{"formula": "Zr2Pd on Si(001), with segregated Bi", "xc": "ML-r2SCAN with HSE06 band edges", "remark": "this method failed a lab check", "p-type Schottky barrier [eV]": 0.87}